Machine-learning estimates, not calculations

{"compound": "HfZrO4", "space_group": "Pc", "system": "As on O's site next to Cu on Zr's site, an ordered alloy", "method": "surrogate HSE06", "remark": "shallow levels aren't counted", "(4+/2+) transition level above the valence band [eV]": 1.76}
{"compound": "m-ZrO2", "system": "C–Ga defect pair (C_Zr–Ga_Zr)", "method": "ML-HSE06", "remark": "shallow levels aren't counted", "(−/3−) transition level above the valence band [eV]": 4.34}
{"compound": "rutile SnO2", "system": "complex formed by a substitutional S impurity at the O site and an interstitial vanadium atom", "method": "ML-estimated HSE06", "remark": "shallow levels aren't counted", "(7+/5+) transition level above the valence band [eV]": 0.1}
{"compound": "c-Si", "system": "Sb–Co defect pair (Sb_Si–Co_i)", "method": "surrogate HSE06", "remark": "shallow levels aren't counted", "(2+/+) double donor level above the valence band [eV]": 0.74}
{"compound": "h-BN", "space_group": "P63/mmc, No. 194", "system": "Ba–Ge defect pair (Ba_B–Ge_B)", "method": "ML-HSE06", "remark": "shallow levels aren't counted", "(2+/+) double donor level above the valence band [eV]": 0.83}
{"compound": "cubic In2O3", "system": "Te–Zn defect pair (Te_O–Zn_In)", "method": "surrogate HSE06", "remark": "shallow levels aren't counted", "(+/−) transition level above the valence band [eV]": 1.89}
{"compound": "θ-Al2O3", "space_group": "C2/m, No. 12", "system": "Si–N defect pair (Si_Al–N_i)", "method": "ML-predicted HSE06", "remark": "shallow levels aren't counted", "(0/2−) transition level above the valence band [eV]": 6.53}
{"compound": "monoclinic HfO2", "system": "In–C defect pair (In_Hf–C_i)", "method": "estimated HSE06", "remark": "shallow levels aren't counted", "(0/−) acceptor level above the valence band [eV]": 3.39}